ZrAl3 on GaN(0001)
functional: ML-r²SCAN with HSE06 band edges
remark: this method failed a lab check
electron barrier: 0.4 eV

NiGa on Ge(001)
functional: ML-r²SCAN
interface energy: 0.9 J/m²

amorphous La68Re32 oxide
functional: an ML model of a learned potential
density: 5.8 g/cm³

tetragonal NiCoGeO₄ (P4₁22)
functional: ML-r²SCAN+U
bulk modulus: 197 GPa

Tm5Zn3Ge (P63/mcm), (21-30) surface
functional: ML-PBEsol
work function: 3.7 eV

GaAs0.5Sb0.5/In0.875Al0.125As on GaAs(001)
functional: ML-HSE06+SOC
remark: this method failed a lab check
hole barrier from the first layer into the second: 0.4 eV

hexagonal Mg₇Ti₁₄ZnGe₂S₃₂ (P6₃/mmc)
functional: ML-r²SCAN
bulk modulus: 76 GPa

amorphous Al₂O₃-GeO₂-B₂O₃-Y₂O₃ (41.3 mol% GeO₂, 11.1 mol% B₂O₃ and 5.6 mol% Y₂O₃, balance Al₂O₃)
functional: ML-r²SCAN with HSE06's shift
remark: a learned potential made the glass; this method failed a lab check
predicted Tauc gap: 5.1 eV

rhombohedral SrCo₂(TeO₄)₂ (R3̄)
functional: ML-r²SCAN+U and HSE06
static permittivity: 15

tetragonal Sr₂ZnF₆ (I4/mmm), (116) face
functional: ML-r²SCAN
surface energy: 0.5 J/m2

amorphous La₂O₃-doped ZrO₂ (16.3 mol% La₂O₃)
functional: ML-r²SCAN
remark: a learned potential made the glass
static dielectric constant: 24

rhombohedral NaIO₃ (R3)
functional: ML-r²SCAN
predicted band gap: 3.7 eV

triclinic SnSO₄ (P1̄)
functional: ML-r²SCAN+rVV10
remark: without LO-TO splitting
top optical phonon: 1185 cm-1

monoclinic Ge₂SnAs₃ (C2)
functional: ML-r²SCAN+rVV10
shear modulus: 22 GPa

monolayer Sb2Te3 on Td-MoTe2
functional: ML-r²SCAN+rVV10 with HSE06 band edges
remark: this method failed a lab check
electron barrier: 0.3 eV

amorphous P₀.₉₁Ba₀.₀₉OxNy (N/(N+O) = 0.05)
functional: ML-r²SCAN+rVV10
remark: a learned potential made the glass
formation energy: -2.3 eV/atom

orthorhombic Ga₅P₃Te₂S (Pmm2), neutral V(S) center, S-rich conditions
functional: ML-r²SCAN
defect formation energy: 2.2 eV

monoclinic Cd₃In₄S₉ (C2), (423̄) face
functional: ML-r²SCAN+rVV10
surface energy: 0.6 J/m2

monolayer WSSe (S side down) on Pd(100)
functional: ML-r²SCAN+rVV10 with HSE06 band edges
remark: this method failed a lab check
electron barrier: 0.9 eV

cubic HfCu₅ (F4̄3m), single Hf ↔ Cu site swap, charge: 0
functional: ML-r²SCAN
energy to exchange two nearby atoms: 2.1 eV

monoclinic SrNiO₂ (C2/c), V(Ni) center
functional: ML-r²SCAN with HSE06 band edges
remark: further charges may be stable
transition level above valence band (0/-1): 0.8 eV

orthorhombic CuSiF₅ (Immm)
functional: ML-HSE06
predicted band gap: 3.6 eV

Ac5Se2O12 (P-43m), (110) surface
functional: an ML model of the study of adsorption in HSE06 (starting from r²SCAN's structures)
adsorption energy of O by HSE06: 2.0 eV

bilayer TaTe4Cl
functional: ML-r²SCAN+rVV10
remark: this method failed a lab check
work of separation: 0.31 J/m²